ordered Cs₀.₂₅Rb₀.₇₅Cl (Cmmm)
functional: ML-r2SCAN+rVV10
hole mass: 3.3 m0

Li₃AsO₄ (P31m)
functional: ML-r2SCAN
hole mass: 5.4 m0